ML estimates for real and hypothetical materials (not calculations):

ML-DFT (r2SCAN) predicts that the AlZn2CaO4F (101) surface (I4/mcm) has an ionization energy of 6.12 eV.

ML-r²SCAN+rVV10 with HSE06 band edges gives hexagonal Ho(10-11) on top of rhombohedral AlF3(01-12) (remark: this method failed a lab check; 4f levels left out) an electron barrier of 2.54 eV.